# Approximate values from a learned model (not calculations)

YScO3/SrSn0.25Ti0.75O3 on PbHf0.25Sn0.75O3(001) by an ML model of a dielectric-dependent hybrid + SOC (remark: this method failed a lab check) -> electron barrier from the first layer into the second -2.6 eV
Sr0.5Ba0.5HfO3/Sr0.5Pb0.5HfO3 on KTa0.75Nb0.25O3(001) by an ML model of a dielectric-dependent hybrid + SOC (remark: this method failed a lab check) -> electron barrier from the first layer into the second -0.9 eV
Sr0.5Ca0.5TiO3/SrSnO3 heterostructure on SrTiO3(001) by an ML model of a dielectric-dependent hybrid + SOC (remark: this method failed a lab check) -> electron barrier from the first layer into the second 0.1 eV
CaZrO3/LaSc0.5Lu0.5O3 heterostructure on Ca0.5Pb0.5Sn0.5Ti0.5O3(001) by an ML model of a dielectric-dependent hybrid + SOC (remark: this method failed a lab check) -> electron barrier from the first layer into the second 1.0 eV